Estimates from a network trained on simulations for known or invented materials (not first-principles results):

[ML-r2SCAN meta-GGA] Ca2LaPt2 [P2_1/m, monoclinic]: cohesive energy with spin-orbit coupling = 4.59 eV/atom
[ML-r2SCAN meta-GGA] Ba3IrH5 [Amm2, orthorhombic]: r2SCAN gap without the coupling = 0.64 eV
[ML-r2SCAN meta-GGA] Sr2Pt2Al [P2_1/c, monoclinic]: plasmonic quality −ε1/ε2 at 633 nm = 0.33
[ML-r2SCAN+U] AlCrTaO6 [P42nm]: distance to the next conduction band of its spin = 0.00 eV
[ML-r2SCAN meta-GGA] sodium hexathiohypodiphosphate [C2/m, monoclinic]: mean phonon frequency = 233 cm-1
[ML-r2SCAN+rVV10] C6H15SSb [P31c, trigonal]: electron mass (in the ab plane) = 1.48 m_e
[ML-r2SCAN meta-GGA] CaAu2Si2 [F-43m, cubic]: predicted band gap with spin-orbit coupling = 0.00 eV
[ML-r2SCAN meta-GGA] Sc5Ni6Sn [Cmmm, orthorhombic]: reflectance (650 nm) = 42.5 %